Calculated results with some random noise added

formula, symmetry, system, functional, remark, ε(+1/-1) referenced to the valence band edge [eV]
monoclinic HfO2, P21/c, complex of a S_O substitution and Y in place of one Hf atom, approximate HSE06, a level of S_O–Y_Hf may be missing, 2.56